A fitted model's guesses for known or invented materials:

formula & functional & ideal work of separation (unrelaxed) [J/m2] \\
\hline
Ag (110)/ML GeSe contact & ML-r2SCAN+rVV10 & 1.0 \\
ZrN (100)/ML InSe contact & ML-r2SCAN+rVV10 & 1.7 \\
Re (0001)/ML GaS contact & ML-r2SCAN+rVV10 & 1.1 \\
TiC (100)/ML α-In$_{2}$Se$_{3}$ (octahedral In down) contact & ML-r2SCAN+rVV10 & 0.6 \\
Pt (100)/ML SnS$_{2}$ contact & ML-r2SCAN+rVV10 & 2.7 \\
TiN (100)/ML WSe$_{2}$ contact & ML-r2SCAN+rVV10 & 0.6 \\
In (001)/ML SnS$_{2}$ contact & ML-r2SCAN+rVV10 & 0.9 \\
In (001)/ML MoSSe (Se side down) contact & ML-r2SCAN+rVV10 & 0.4 \\
PtTe$_{2}$/ML BiOBr contact & ML-r2SCAN+rVV10 & 0.2 \\
Cd (0001)/ML HfSe$_{2}$ contact & ML-r2SCAN+rVV10 & 0.5 \\
HfTe$_{2}$/ML PtS$_{2}$ contact & ML-r2SCAN+rVV10 & 0.2 \\
Td-MoTe$_{2}$/ML MoSi$_{2}$N$_{4}$ contact & ML-r2SCAN+rVV10 & 0.3 \\